## rhombohedral NaHF2(01-12)/orthorhombic Ta3N5(001) heterointerface
ML-r2SCAN+rVV10 with HSE06 band edges results
valence offset (film less substrate): -5.67 eV

## Ti2Ga (P-62m)
ML-r²SCAN results
shear modulus: 70 GPa

## BaTiO3 (Pm-3m), (111) surface, from the bulk band edges
ML-r²SCAN results
ionization energy: 5.35 eV

## Pt5Al (Cmmm, orthorhombic)
ML-PBEsol with spin–orbit coupling results
phonon-limited resistivity at 300 K: 26.3 μΩ cm

## Rh with Ni in solid solution (600 K)
ML-r²SCAN results
free energy of segregation to grain boundaries: -0.20 eV

## ZrMo2O6(310) (P42/mnm, tetragonal)
ML-r2SCAN+rVV10 results
work function: 4.73 eV

## Y2Tl3VCrO11 (P21/c)
ML-r2SCAN+rVV10 results
formation energy: -2.26 eV/atom

## Ba4Ca3MgSn4 (P1, triclinic)
ML-r²SCAN results
bulk modulus: 27.6 GPa

## ordered Cs1.8K1.2OsO6 (C2/c, monoclinic)
ML-r²SCAN results
remark: without LO-TO splitting
highest zone-center phonon frequency: 948 cm-1

## a-As–Se–S (45 at.% As, 34 at.% Se and 21 at.% S)
ML-r2SCAN+rVV10 results
remark: a learned potential made the glass
Young's modulus: 15.3 GPa

## a-Si-Al-Ti-O-N (cation ratio Si:Al:Ti = 85:11:4, N/(N+O) = 0.3)
ML-r²SCAN results
remark: a learned potential made the glass
estimated gap with tail states: 2.39 eV

## Li3CaFe2(PO4)3 (R-3c)
ML-r2SCAN+U results
remark: without LO-TO splitting
highest zone-center phonon frequency: 1133 cm-1

## Ge3C3Sb2 (P1, triclinic)
ML-r2SCAN, quasi-harmonic to first order results
mean linear thermal expansion at 300 K by r2SCAN: 6.1 10⁻⁶/K

## Cd3Ta gate on SiO2
ML-r²SCAN results
remark: a learned potential made the glass; this method failed a lab check
effective work function: 3.79 eV

## Ca2Au2P3 (C2/m)
ML-r²SCAN results
remark: without LO-TO splitting
highest zone-center phonon frequency: 399 cm-1

## Sc21Ti8B2C21 (C2/m, monoclinic)
ML-r²SCAN results
formation energy: -0.71 eV/atom

## Ta(110) on LaInO3(001) (orthorhombic perovskite structure)
ML-r2SCAN+rVV10 results
remark: this method failed a lab check
work of separation: 3.34 J/m²

## amorphous Ge17Te26Pt57
ML-r²SCAN results
remark: a learned potential made the glass
static dielectric constant: 19.2

## amorphous Pr0.6Ga0.4O1.5 on monolayer MoS2
ML-r2SCAN with hybrid band edges results
remark: a learned potential made the glass; this method failed a lab check; 4f levels left out
electron barrier: 2.93 eV

## LaNbO3(TeO3) (P-1, triclinic)
ML-r²SCAN results
static dielectric constant: 18.0

## BaY gate on HfO2, with 4.5 O/nm² at the interface
ML-r²SCAN results
remark: a learned potential made the glass
unrelaxed work of separation: 3.14 J/m²

## Na3YSi6O15 (C2/m), temperature: 300
ML-r²SCAN results
mean lattice thermal conductivity with one isotope of each element at 300 K by the Boltzmann equation in r2SCAN: 1.79 W/(m K)

## CoAu2Al6 (Immm, orthorhombic)
ML-PBEsol results
formation energy: -0.42 eV/atom

## Ni3BiSb2Pt3 (Amm2)
ML-r2SCAN+rVV10 results
bulk modulus: 159 GPa

## a-SiO2/rubidium oxide/a-HfO2 heterostructure
ML-r²SCAN results
remark: a learned potential made the glass; this method failed a lab check; the HfO2 is largely crystalline
threshold shift: -2.192 V

## Ca2ScTaO6 (R3, rhombohedral)
ML-r2SCAN+U results
formation energy: -3.55 eV/atom

## cubic La2O3(110) on top of zircon-type GdVO4(100)
ML-r2SCAN+rVV10 results
remark: this method failed a lab check
work of separation: 1.03 J/m²

## Ti0.6Ta0.4O2.2/4H-SiC
ML-r2SCAN with hybrid band edges results
remark: a learned potential made the glass; this method failed a lab check
electron barrier: -0.11 eV

## In0.3125Al0.6875As0.25Sb0.75/AlAs1−xSbx (x = 0.5625) heterostructure, strained to In0.25Al0.75As (001)
ML-HSE06 with spin–orbit coupling results
remark: this method failed a lab check
hole barrier from the first layer into the second: 0.48 eV

## CoCuSbPt3O10 (P-3m1, trigonal), at a temperature of 300 K
ML-r2SCAN+U results
isotopically pure lattice thermal conductivity: 12.9 W/(m K)

## Ca4B15O21F11 (Pnma), temperature: 300
ML-r²SCAN results
mean lattice thermal conductivity with one isotope of each element at 300 K by the Boltzmann equation in r2SCAN: 1.48 W/(m K)

## Ca2MgO3 (P-3m1, trigonal), F atom occupying an O lattice site
an ML model of the study of a defect (r2SCAN, against HSE06's band edges, with one trapped carrier's self-interaction removed) results
remark: further charges may be stable
defect's formation energy in mid-gap, under the growth that favours it: -0.80 eV